* Li6FeN4 (P42/nmc, No. 137): ML-DFT-r2SCAN ΔEf -0.5 eV atom⁻¹
* MgBeTe2(101) slab (I-42d, No. 122), from the bulk band edges: ML-r2SCAN+rVV10 ionization potential (IP) 5.9 eV
* Ba3Ti on amorphous SiO2: ML-DFT-r2SCAN (remark: a learned potential made the glass) unrelaxed W_sep 3.0 J/m2
* Fm-3m InTe(111) on R-3c InF3(01-12): ML-r2SCAN+rVV10 (remark: this method failed a lab check) work of separation 0.6 J/m2
* beryllium telluride (110) with a V3Pt overlayer: ML-r2SCAN with HSE06 band edges (remark: this method failed a lab check) electron Schottky barrier 1.7 eV
* ordered Sc0.25Ga0.75N (P3m1, No. 156): ML-DFT-HSE06 predicted VBM–CBM gap 3.1 eV
* Lu3Mn3Cu2PbO13 (P21/m), (10-2) surface, from the bulk band edges: ML-DFT-HSE06 ionization potential (IP) 5.9 eV
* TiNb6In2Ge3O26 (Cm, No. 8), vacancy-mediated O self-diffusion, ion charge: -2, path: the easiest: ML-r2SCAN on a learned potential's paths migration barrier 0.9 eV
* Ag2PbGeS4 (Ama2, No. 40): ML-DFT-r2SCAN bulk modulus K 43 GPa
* Al3Co on top of a-SiO2: ML-DFT-r2SCAN (remark: a learned potential made the glass) unrelaxed W_sep 0.6 J/m2
* a-Ga36Sb6Se48Si10: ML-r2SCAN+D3 (remark: a learned potential made the glass) formation energy -0.4 eV atom⁻¹
* BiMoSbSe6 (C2, No. 5): ML-HSEsol ΔEf -0.4 eV atom⁻¹
* iridium trifluoride (10-14) [R-3c]/silicon carbide (100) [F-43m] heterointerface, coincidence cell 2: ML-r2SCAN+rVV10 with HSE06 band edges valence band step from SiC to IrF3 0.4 eV
* Rh2Ge on ZnO(10-10): ML-r2SCAN with HSE06 band edges (remark: this method failed a lab check) electron Schottky barrier 0.1 eV
* Na2AgAlAs2 (Ibam): ML-TASK predicted VBM–CBM gap 1.7 eV
* AlAsTe(010) slab (Pca21, No. 29): ML-r2SCAN+rVV10 E_surf 0.2 J/m2